# Machine-learning estimates for possibly hypothetical materials (not calculations)

Calculations on amorphous Si23Ge29Se48 with ML-r2SCAN+rVV10 (remark: a learned potential made the glass) yield a density of 4.01 g/cm³. With ML-HSE06, we obtain for Pr3PtI3 (I4_132, cubic) (remark: 4f levels left out) a predicted band gap of 0.00 eV.